# Properties predicted by machine learning for possibly hypothetical materials (not first-principles results)

ML-DFT (PBEsol) predicts that the (105) surface of SnCu3Ga [I4mm] has an E_surf of 1.09 J/m².

ML-DFT (PBEsol) gives the (10-10) surface of TlY2Te4 [R-3m] an E_surf of 0.31 J/m².